Estimates for ideal, clean interfaces

1. Fm-3m Ag(110) on I-42d CuGaSe2(110): surrogate r2SCAN+rVV10 (remark: this method failed a lab check: work of separation) interfacial work of separation 1 J m⁻²